Estimates, from a fitted model

Table. ML-estimated band-gap energy [eV].
TbKSe2 is 3.02
Sr2Pb2EuCo0.6Cu2.4O8 is 1.43
Rb4Cu(PbI4)3 is 1.87
YTe0.05S1.95 is 2.21
CsGeSe2.7S0.3 is 2.04
AgTe2Yb is 0.87
CdTlC3Cl15 is 4.47
K0.99Rb0.01EuGeS4 is 1.70